All values below are estimates from a machine-learned model of what the named method would give, not calculations or measurements. Some random noise has been added.

Question: For a Sb–Ag defect pair (Sb_P–Ag_In) in indium monophosphide, what is the Eb for neutral pair from neutral constituents (energy cost of separating the pair) in ML-predicted HSE06? Answer: about 0.1 eV.
Next is a defect pair of the Ni interstitial and the Zn interstitial (Niᵢ–Znᵢ) in bixbyite In₂O₃ (No. 206), where ML-predicted HSE06 puts the pairing energy (positive = bound) for neutral pair from neutral constituents at 0.62 eV.
Going by ML-predicted HSE06, the pair binding energy for neutral pair from neutral constituents (positive means attraction) for the Pt–N complex ($\mathrm{Pt_{Ge}}$–$\mathrm{N_{Si}}$) in zinc blende Si$_{0.5}$Ge$_{0.5}$ (modeled as an ordered alloy) should be about 1.61 eV.
The ML-predicted r2SCAN+rVV10 prediction for the film-substrate work of separation (including relaxation, with the impurity remaining on the surface where it is more stable) of In(101) on anti-anatase-structured Mo₂N(100) with O at 3/4 monolayer coverage where the two meet (remark: this method has passed no lab check, and failed one on pairs that react) is about 1.4 J/m2.
Here the Eb (neutral pair from neutral constituents, energy cost of separating the pair) for the complex formed by substitutional Cr on the Ge site and substitutional Y on the Si site in zinc-blende Si0.5Ge0.5 (F-43m, ordered mixed crystal) is given by ML-predicted HSE06 as 2.17 eV.
Method: ML-predicted r²SCAN; property: interface segregation energy (referenced to the dopant inside the semiconductor, negative if the best interface site attracts it); structure: the Zn-on-Si substitution at the interface between CaPb₃ and Si(001) (remark: an idealized interface); value: -1.50 eV.
Result for the V₃Ge (relaxed from COD 1538974)/SiGe(110) interface with Ga on the Si sublattice (remark: an idealized interface), ML-predicted r²SCAN level, segregation energy (negative when the best interface site is more stable than a site inside the semiconductor): 0.0 eV.
The solute segregation energy (energy with the dopant at its preferred interface site less that with it in the semiconductor) for the Sn/Si(111) interface with substitutional Sn on the Si site (remark: an idealized interface), according to ML-predicted r²SCAN, is -0.36 eV.
Note that the ML-predicted HSE06 binding energy (positive if they attract) (between neutral defects) for the (Mn_Ge–Ru_i) defect complex in zinc-blende SiGe (alloy with ordered site occupancy) is 1.92 eV.
For the defect in germanium made by adding Co at an interstitial site to a monovacancy with two As substituted in its first shell (remark: all defects neutral), ML-predicted HSE06 gives the interstitial trapping energy as 3.1 eV.
ML-predicted r²SCAN film-substrate work of separation (including relaxation, with the impurity remaining on the surface where it is more stable) for Re(0001) bonded to rock salt-structured NbN(001) with O at a dose of 1.0e15 cm^-2 in between (remark: not checked against measurements): 1.48 J/m2.
For a single Al interstitial at an interface site in the Mo₃P/Si(111) stack (remark: an idealized interface), the ML-predicted r²SCAN interface segregation energy (lowest-energy interface site minus semiconductor bulk site) is about -2.61 eV.
[ML-predicted HSE06] The binding energy (positive = bound) for neutral pair from neutral constituents for Al on Ti's site next to Si on Ti's site in anatase TiO2 (I41/amd) is 0.95 eV.
The ML-predicted HSE06 result for the pairing energy for neutral defects (positive means attraction) of the complex formed by a Pd interstitial defect and a substitutional S impurity at the Sb site in zinc-blende GaSb is 0.54 eV.
For a B–Zn defect pair (B_i–Zn_i) in zinc-blende GeSi (an ordered alloy), we find the ML-predicted HSE06 binding energy (> 0 is attractive) for neutral pair from neutral constituents to be 1.5 eV.
ML-predicted r2SCAN+rVV10 predicts the relaxed work of adhesion for Ti-terminated 211 MAX-structured Ti₂AlC(0001) coated with Pb(111), with S impurities at 9.7e14 cm⁻² at the boundary (remark: this method has passed no lab check, and failed one on pairs that react) to be 1.0 J/m2.
Our ML-predicted HSE06 estimate of the binding energy (positive means attraction) for neutral pair from neutral constituents for the complex formed by a N interstitial and an O monovacancy in fluorite cerium(IV) oxide is 4.32 eV.
In this work, the neutral-interstitial binding energy for the defect in diamond-cubic germanium made by adding Ti at an interstitial site to a monovacancy with three Zn substituted in its first shell at the ML-predicted HSE06 level is 2.2 eV.
